These calculated values have been blurred a little, so none is exact.

Approximate PBE0 puts the metastable ε(1-/2-) − E_v for an Al-for-Mg substitution paired with a B-for-Mg substitution (Al_Mg–B_Mg) in rocksalt MgO (remark: Al_Mg–B_Mg(-1) has rearranged away from the named sites; Al_Mg–B_Mg can rearrange into a lower defect) at about 6.2 eV.
In the case of a Ga-for-Al substitution paired with Cu in an interstitial position (Ga_Al–Cu_i) in alpha-Al2O3 (R-3c), the metastable ε(1+/0) − E_v from approximate HSE06 is 6.48 eV.
We report the approximate HSE06 pair binding energy (> 0 is attractive) for neutral pair from neutral constituents for a Si-for-La substitution paired with H in an interstitial position (Si_La–H_i) in A-La2O3 as 3.24 eV.
We report the approximate r2SCAN ε(1-/2-) − E_v for an O vacancy defect (Vac_O) in ferroelectric orthorhombic HfO2 as 4.65 eV.
